Estimated by a model fitted to DFT

According to surrogate r2SCAN+rVV10, Si2CN4(100) on Rb2Se(111) has a work of interfacial separation of 0.33 J/m². According to surrogate r2SCAN+rVV10, TiW(100) [bcc (100)] on Ti(0001) has a work of interfacial separation of 4.2 J/m².